Approximate values: calculated results with some random noise added.

Density functional theory with approximate HSE06 puts the barrier to long-range migration in three dimensions for diffusion of Zn-site Cu via Zn vacancies in zinc telluride (ZnTe) (q = -2, unpaired electrons: 1) (remark: At the lowest form or the saddle a carrier is only weakly bound, and spreads over much of the supercell) at 1.3 eV.
According to approximate r²SCAN, the barrier to migration in the [0 0 1] direction for interstitial Ru diffusion in α-quartz germanium dioxide (#152, q = +2, unpaired electrons: 2) (remark: If the spin changes on the way, to 4 unpaired electrons, the barrier in r2SCAN could be as low as 0.44 eV; If the spin changes on the way, to 4 unpaired electrons, the barrier in HSE06 could be as low as 0.42 eV) equals 0.54 eV.
Approximate r²SCAN | a nearest-neighbor Vac_Al–Vac_N pair in aluminum nitride (AlN) (remark: v_Al can rearrange into a lower defect) | binding energy Eb (> 0 is attractive) for (Vac_Al-Vac_N) (q = +3) formed from Vac_Al (q = +1) + Vac_N (q = +2) | about 1.9 eV
Turning to Ge on La's site next to a vacancy of La in hexagonal La2O3 (P-3m1) (remark: some electrons of Ge_La–v_La(-6) may be the host's own; Ge_La–v_La(-6) may not be converged; Ge_La–v_La can rearrange into a lower defect; the host may rearrange around Ge_La–v_La(-6)), the approximate HSE06 metastable E(−5/−6) - E_VBM amounts to 4.3 eV.
With approximate r2SCAN+rVV10, the Wad (unrelaxed) for 1L WSSe (S side down) supported on Pt₃Sn(111) is about 0.79 J m-2.
System: a nearest-neighbor C_O–Lu_Hf pair in monoclinic hafnium oxide (#14); functional: approximate HSE06; metastable E_CBM - E(+4/+3): 3.80 eV.
Approximate HSE06 predicts the E(+1/−1) - E_VBM for a nearest-neighbor La_Zr–Vac_O pair in zircon-type ZrSiO₄ to be 3.84 eV.
